According to ML-DFT-r2SCAN, Ba$_{0.41}$Ta$_{0.36}$Si$_{0.23}$O$_{1.77}$ glass (remark: a learned potential made the glass) has a static dielectric constant ε$_0$ of 12.6. At the ML-DFT-r2SCAN level, Si$_{0.34}$La$_{0.29}$K$_{0.25}$Ca$_{0.12}$O$_{1.36}$ glass (remark: a learned potential made the glass) shows a static dielectric constant ε$_0$ of 12.1. At the ML-DFT-r2SCAN level, Ti$_{0.45}$Si$_{0.32}$Nb$_{0.23}$O$_{2.12}$ glass (remark: a learned potential made the glass) shows a static dielectric constant ε$_0$ of 14.2. According to ML-DFT-r2SCAN, Se$_{0.64}$Ge$_{0.21}$Sb$_{0.15}$ glass (remark: a learned potential made the glass) has a static dielectric constant ε$_0$ of 12.3. According to ML-DFT-r2SCAN, S$_{0.4}$B$_{0.21}$Te$_{0.2}$In$_{0.19}$ glass (remark: a learned potential made the glass) has a static dielectric constant ε$_0$ of 14.6. According to ML-DFT-r2SCAN, Te$_{0.4}$Mg$_{0.28}$As$_{0.16}$Se$_{0.16}$ glass (remark: a learned potential made the glass) has a static dielectric constant ε$_0$ of 16.2. According to ML-DFT-r2SCAN, Al$_{0.76}$Ba$_{0.24}$O$_{1.38}$ glass (remark: a learned potential made the glass) has a static dielectric constant ε$_0$ of 9.8. At the ML-DFT-r2SCAN level, amorphous As55S45 (remark: a learned potential made the glass) shows a static dielectric constant ε$_0$ of 10.1. According to ML-DFT-r2SCAN, Hf$_{0.5}$La$_{0.45}$Al$_{0.05}$O$_{1.75}$ glass (remark: a learned potential made the glass) has a static dielectric constant ε$_0$ of 21.6. According to ML-DFT-r2SCAN, Ta$_{0.63}$Bi$_{0.37}$O$_{2.13}$ glass (remark: a learned potential made the glass) has a static dielectric constant ε$_0$ of 23.9. According to ML-DFT-r2SCAN, aluminum silicon oxynitride glass (Si/(Al+Si) = 0.36, N/(N+O) = 0.27) (remark: a learned potential made the glass) has a static dielectric constant ε$_0$ of 8.0. According to ML-DFT-r2SCAN, Si$_{0.64}$Y$_{0.2}$Ti$_{0.16}$O$_{1.9}$ glass (remark: a learned potential made the glass) has a static dielectric constant ε$_0$ of 8.0. According to ML-DFT-r2SCAN, amorphous W83N13B4 oxynitride with 33% N (remark: a learned potential made the glass) has a static dielectric constant ε$_0$ of 14.4. At the ML-DFT-r2SCAN level, amorphous Ca37Se29S12Ti22 (remark: a learned potential made the glass) shows a static dielectric constant ε$_0$ of 14.4. According to ML-DFT-r2SCAN, La$_{0.63}$Si$_{0.24}$Hf$_{0.13}$O$_{1.69}$ glass (remark: a learned potential made the glass) has a static dielectric constant ε$_0$ of 19.4. At the ML-DFT-r2SCAN level, Se$_{0.49}$Ge$_{0.28}$Te$_{0.23}$ glass (remark: a learned potential made the glass) shows a static dielectric constant ε$_0$ of 11.8. According to ML-DFT-r2SCAN, amorphous Ge48Se29Ta23 (remark: a learned potential made the glass) has a static dielectric constant ε$_0$ of 20.8. According to ML-DFT-r2SCAN, amorphous Si91Al9 oxynitride with 26% N (remark: a learned potential made the glass) has a static dielectric constant ε$_0$ of 5.20. At the ML-DFT-r2SCAN level, silicon magnesium oxynitride glass (Mg/(Si+Mg) = 0.18, N/(N+O) = 0.17) (remark: a learned potential made the glass) shows a static dielectric constant ε$_0$ of 5.68. According to ML-DFT-r2SCAN, Se$_{0.46}$Sb$_{0.39}$S$_{0.15}$ glass (remark: a learned potential made the glass) has a static dielectric constant ε$_0$ of 27.3. At the ML-DFT-r2SCAN level, aluminum hafnium zirconium oxynitride glass (Hf/(Al+Hf+Zr) = 0.15, Zr/(Al+Hf+Zr) = 0.12, N/(N+O) = 0.37) (remark: a learned potential made the glass) shows a static dielectric constant ε$_0$ of 13.4. According to ML-DFT-r2SCAN, amorphous Si58H23P7N12 at 2.464 g/cm³ (remark: a learned potential made the glass) has a static dielectric constant ε$_0$ of 14.5. According to ML-DFT-r2SCAN, Al$_{0.64}$Ba$_{0.27}$La$_{0.09}$O$_{1.36}$ glass (remark: a learned potential made the glass) has a static dielectric constant ε$_0$ of 11.6. At the ML-DFT-r2SCAN level, amorphous As76Ca15Zr9 oxide (remark: a learned potential made the glass) shows a static dielectric constant ε$_0$ of 9.9. At the ML-DFT-r2SCAN level, ZnGaInO$_x$ glass (Zn:Ga:In = 42:30:28) (remark: a learned potential made the glass) shows a static dielectric constant ε$_0$ of 13.5. According to ML-DFT-r2SCAN, amorphous Ge35Te29In36 (remark: a learned potential made the glass) has a static dielectric constant ε$_0$ of 30.1. According to ML-DFT-r2SCAN, Si$_{0.63}$P$_{0.37}$O$_{2.19}$ glass (remark: a learned potential made the glass) has a static dielectric constant ε$_0$ of 4.22. At the ML-DFT-r2SCAN level, Ta$_{0.51}$Ge$_{0.49}$O$_{2.25}$ glass (remark: a learned potential made the glass) shows a static dielectric constant ε$_0$ of 11.4. According to ML-DFT-r2SCAN, amorphous Nb82H18 at 2.326 g/cm³ (remark: a learned potential made the glass) has a static dielectric constant ε$_0$ of 16.8. According to ML-DFT-r2SCAN, amorphous Cu75Hf25 oxide (remark: a learned potential made the glass) has a static dielectric constant ε$_0$ of 15.8. At the ML-DFT-r2SCAN level, amorphous Mg36Zn11Se53 (remark: a learned potential made the glass) shows a static dielectric constant ε$_0$ of 11.0. According to ML-DFT-r2SCAN, Si$_{0.69}$Sr$_{0.19}$Y$_{0.12}$O$_{1.75}$ glass (remark: a learned potential made the glass) has a static dielectric constant ε$_0$ of 7.26.